Estimated by a model fitted to DFT

tetragonal NbP(101) on hexagonal NbSi$_2$(0001) by ML-r2SCAN+rVV10 => work of separation 3.22 J/m²
orthorhombic AuSn$_4$(010) on orthorhombic Nb$_5$B$_6$(010) by ML-r2SCAN+rVV10 => work of separation 2.75 J/m²
Cmcm ScGe(001) on P21/c MoO2(10-1) by ML-r2SCAN+rVV10 => work of separation 2.28 J/m²
monoclinic AlWO$_4$(20-1) on orthorhombic Sr$_2$In$_2$O$_5$(100) by ML-r2SCAN+rVV10 => work of separation 1.51 J/m²
hcp Er(0001) on cubic NbN(100) by ML-r2SCAN+rVV10 => work of separation 3 J/m²
tetragonal CuAlS$_2$(110) on cubic GaSb(110) by ML-r2SCAN+rVV10 => work of separation 0.45 J/m²
orthorhombic Pd$_2$B(010) on hexagonal V$_2$AlC(0001) by ML-r2SCAN+rVV10 => work of separation 4.1 J/m²
CsCl-type TiTc(100) on hexagonal Pd$_2$Ge(10-10) by ML-r2SCAN+rVV10 => work of separation 3.94 J/m²
P21/m TaSe3(001) on Pm-3m Ca3SnO(110) by ML-r2SCAN+rVV10 (remark: this method failed a lab check: work of separation) => work of separation 1.38 J/m²
R-3m B13C2(0001) on R-3m B6O(01-12) by ML-r2SCAN+rVV10 (remark: this method failed a lab check: work of separation) => work of separation 5.13 J/m²
α-W(110) on cubic PtAl(110) by ML-r2SCAN+rVV10 => work of separation 4.01 J/m²
Fm-3m Ni(110) on C2/m As2Te3(100) by ML-r2SCAN+rVV10 (remark: this method failed a lab check: work of separation) => work of separation 2.5 J/m²
rock-salt ThGe(100) on cubic SrZrO$_3$(100) by ML-r2SCAN+rVV10 (remark: this method failed a lab check: work of separation) => work of separation 2.08 J/m²
MAX-phase V$_2$GaC(0001) on cubic Ti$_2$C(100) by ML-r2SCAN+rVV10 => work of separation 4.07 J/m²
cubic TiC(100) on rhombohedral Ti$_8$C$_5$(01-12) by ML-r2SCAN+rVV10 => work of separation 4.47 J/m²
rhombohedral Sb$_2$Te$_2$Se(0001) on rhombohedral KBrO$_3$(11-20) by ML-r2SCAN+rVV10 => work of separation 0.22 J/m²